1. Mg3Zn4SnTe8 [P-43m, #215]: ML-r2SCAN+rVV10 static dielectric constant κ 11
2. Na3(SeO4)F [P-43m, #215]: ML-DFT (r2SCAN) static dielectric constant κ 5.1
3. Ga2SiS [I-42d, #122]: ML-DFT (r2SCAN) static dielectric constant κ 14
4. Ag2NiGaF7 [Imm2, #44]: ML-r2SCAN+U and HSE06 static dielectric constant κ 8
5. Mn2Sc2O7 [P-1, #2]: ML-r2SCAN+U and HSE06 static dielectric constant κ 21
6. K2Cu3O4 [C2/m, #12]: ML-DFT (r2SCAN) static dielectric constant κ 8
7. Bi2ZnZrO6 [Pba2, #32]: ML-r2SCAN, with HSE06's ε∞ static dielectric constant κ 42
8. Mn3Ge4IrO16 [P21/c, #14]: ML-r2SCAN+U and HSE06 static dielectric constant κ 18
9. BaCrO3F2 [P-1]: ML-DFT (r2SCAN) static dielectric constant κ 9
10. Ba2ScSbO6 [R-3]: ML-DFT (r2SCAN) static dielectric constant κ 21
11. Ca5Nb2SnO11 [C2/m]: ML-r2SCANh static dielectric constant κ 42
12. MgTeO4 [P21212, #18]: ML-DFT (r2SCAN) static dielectric constant κ 10
13. TlC4O2F2 [Immm, #71]: ML-r2SCAN and r2SCAN+rVV10 static dielectric constant κ 7
14. Mg2Al2Ni2Sb4S8O5 [R3]: ML-r2SCAN, with HSE06's ε∞ static dielectric constant κ 13
15. Mg3BeSi6As8 [P1]: ML-DFT (r2SCAN) static dielectric constant κ 11
16. SrZrN2 [R-3m, #166]: ML-r2SCANh static dielectric constant κ 135